Task: estimate the ML-r2SCAN+rVV10 result for InBe2AgTe4 [P4/n].
Answer: c_v at 298 K 0.239 J g⁻¹ K⁻¹